Estimated by a model fitted to DFT

A vacancy left by a missing O atom immediately neighbouring substitutional Na on the La site in rhombohedral LaAlO3 was studied in estimated HSE06 (remark: shallow levels aren't counted), where its ε(0/-1) measured down from the conduction band edge equals 1.38 eV.
Within ML-HSE06, interstitial Fe beside a B_Cd substitution in zinc-blende CdTe (remark: shallow levels aren't counted) is found to have a +2/+1 thermodynamic level below the CBM of 0.86 eV.
Within estimated HSE06, the Ta-on-Si substitution and the Ca-on-Si substitution on neighbouring sites in β-Si3N4 (remark: shallow levels aren't counted) is found to have a -1/-2 thermodynamic level below the CBM of 0.86 eV.
The nearest-neighbour pair of Na at an interstitial site and Se substituting for O in orthorhombic Si2N2O was studied in estimated HSE06 (remark: shallow levels aren't counted), where its E_C − ε(+2/+1) equals 6.42 eV.